Surrogate-model predictions

4H-SiC, titanium-chlorine pair (Ti_C–Cl_C) by surrogate HSE06 => Eb for Cl_C[+3] + Ti_C[0] -> (Cl_C–Ti_C)[+3] (energy released on pairing) 0.42 eV
c-In2O3, gallium-iron pair (Ga_O–Fe_In) by ML-HSE06 => Eb for Fe_In[0] + Ga_O[0] -> (Fe_In–Ga_O)[0] (energy released on pairing) 1.36 eV
zinc-blende Si0.5Ge0.5 in F-43m, beryllium-platinum pair (Be_i–Pt_Ge), an ordered alloy by ML-estimated HSE06 => Eb for n-type limit, EF = Ec (energy released on pairing) 0.81 eV
zinc-blende GaP in F-43m, Cd on Ga's site next to interstitial F by ML-predicted HSE06 => Eb for Cd_Ga[−1] + F_i[+1] -> (Cd_Ga–F_i)[0] (energy released on pairing) 0.48 eV
monoclinic HfO2 in P21/c, niobium-molybdenum pair (Nb_Hf–Mo_Hf) by ML-estimated HSE06 => Eb for Mo_Hf[−1] + Nb_Hf[−1] -> (Mo_Hf–Nb_Hf)[−2] (energy released on pairing) -0.12 eV
AlN, lithium-cadmium pair (Li_Al–Cd_Al) by ML-HSE06 => Eb for EF = Ev + Eg/2 (energy released on pairing) -1.06 eV
CaF2 in Fm-3m, cobalt-tungsten pair (Co_i–W_Ca) by ML-predicted HSE06 => Eb for W_Ca[+2] + Co_i[+1] -> (W_Ca–Co_i)[+3] (energy released on pairing) -0.44 eV
β-Ga2O3 in C2/m, Sr on Ga's site next to interstitial Cu by ML-predicted HSE06 => Eb for Sr_Ga[0] + Cu_i[+2] -> (Sr_Ga–Cu_i)[+2] (energy released on pairing) 0.45 eV
monoclinic ZrO2 in P21/c, hydrogen-tungsten pair (H_i–W_Zr) by ML-predicted HSE06 => Eb for W_Zr[0] + H_i[+1] -> (W_Zr–H_i)[+1] (energy released on pairing) 0.22 eV
alpha-quartz SiO2 in P3221, Li on Si's site next to interstitial Cu by ML-HSE06 => Eb for Li_Si[−3] + Cu_i[+1] -> (Li_Si–Cu_i)[−2] (energy released on pairing) 3.71 eV
ZnSe, oxygen-phosphorus pair (O_i–P_Se) by ML-estimated HSE06 => Eb for p-type limit, EF = Ev (energy released on pairing) 1.07 eV
GaSb, fluorine-fluorine pair (F_Sb–F_Sb) by ML-predicted HSE06 => Eb for F_Sb[0] + F_Sb[0] -> (F_Sb–F_Sb)[0] (energy released on pairing) 1.16 eV
zircon-type HfSiO4, nitrogen-potassium pair (N_i–K_Hf) by ML-predicted HSE06 => Eb for EF = Ev + Eg/2 (energy released on pairing) 0.8 eV
CuAu-type In0.5Ga0.5As, silicon-germanium pair (Si_As–Ge_In), an ordered alloy by ML-HSE06 => Eb for EF = Ev + Eg/2 (energy released on pairing) 0.55 eV
ZrSiO4 in I41/amd, Ga on Si's site next to La on Zr's site by ML-HSE06 => Eb for Ga_Si[+1] + La_Zr[0] -> (Ga_Si–La_Zr)[+1] (energy released on pairing) 0.25 eV
alpha-Al2O3 in R-3c, carbon-silicon pair (C_i–Si_Al) by estimated HSE06 => Eb for Si_Al[+1] + C_i[+1] -> (Si_Al–C_i)[+2] (energy released on pairing) -0.07 eV